{"formula": "trigonal Y₂Si", "sg": "P3̄1m", "xc": "ML-r2SCAN", "sunlight absorbed by an opaque piece [%]": 51.9}